## Ga3BiBaO7 [No. 35]
ML-r²SCAN results
refractive index: 1.9

## CrBeTeO6 [No. 163]
ML-HSE results
refractive index: 2.2

## CuSmSrO3Cl [No. 129]
ML-r2SCAN and HSE06 results
refractive index: 2.0

## ScY2K3S6 [No. 12]
ML-r2SCAN, of the electrons alone, at long wavelengths results
refractive index: 2.2

## ZrZn2ON2 [No. 186]
ML-HSE results
refractive index: 2.4

## BiAgLuYTe5 [No. 62]
ML-r2SCAN and r2SCAN+rVV10 results
refractive index: 3.4

## Na2B2S5 [No. 62]
ML-HSE results
refractive index: 1.9

## BiGaO3 [R3c]
ML-r2SCAN, of the electrons alone, at long wavelengths results
refractive index: 2.4

## KLuW2O8 (KLuW) [No. 15]
ML-r²SCAN results
refractive index: 2.0

## MnVF6 [P-1]
ML-r2SCAN+U and HSE06 results
refractive index: 1.62

## Sc2O5S [No. 12]
ML-r²SCAN results
refractive index: 1.9

## Sc2GeO6H2 [No. 15]
ML-HSE results
refractive index: 1.8

## BiCdO3 [R3]
ML-r2SCANh, of the electrons alone, at long wavelengths results
refractive index: 2.3

## Li6Si2O7 [P-421m]
ML-HSE results
refractive index: 1.58

## LaLiSr2O6 [No. 1]
ML-HSE results
refractive index: 1.8

## GaAlS3 [No. 9]
ML-r2SCAN and r2SCAN+rVV10 results
refractive index: 2.2

## IrCaNd2O6 [No. 14]
ML-HSE results
refractive index: 2.2

## CaMn(SeO4)2 [R-3]
ML-HSE results
refractive index: 1.7

## SnIn2ZnP4 [No. 121]
ML-r²SCAN results
refractive index: 3.2

## Ti2MnO6 [No. 2]
ML-HSE results
refractive index: 2.5

## LaK3Si2O7 [No. 194]
ML-HSE results
refractive index: 1.60

## Mg2KO3 [No. 5]
ML-HSE results
refractive index: 1.62

## Re2TeSe3F6 [No. 15]
ML-HSE results
refractive index: 2.4

## NbAgK2O4 [No. 11]
ML-HSE results
refractive index: 1.8